According to ML-DFT (r2SCAN), crystalline Zr3TiC4 on amorphous ZrO2 (remark: a learned potential made the glass; this method failed a lab check) has an effective workfunction Φ_eff of 4.32 eV.